| formula | theory | remark | work of separation W_sep [J m-2] |
|---|---|---|---|
| two-layer NaAuI4 | ML-r2SCAN+rVV10 | this method failed a lab check | 0.24 |